At the ML-r2SCAN level, SrAl13CuAg11 intermetallic (space group Amm2) shows an elastic constant (C44) of 37.5 GPa.
At the ML-r2SCAN level, the scandium manganese germanide Sc4MnGe3 (space group P4/mmm) shows an elastic constant (C44) of 51.9 GPa.
According to ML-r2SCAN, V5Au3 (space group P4/mmm) has an elastic constant (C44) of 60.2 GPa.
At the ML-r2SCAN level, the scandium germanide Sc3Ge4 (space group Cmcm) shows an elastic constant (C44) of 55.6 GPa.